Machine-learning estimates, not calculations

We ran ML-HSE06 on a Co_i interstitial beside the Se vacancy in bulk 2H-WSe2 and found that its binding energy (positive if they attract) (Fermi level at the valence band's top) is 0.56 eV.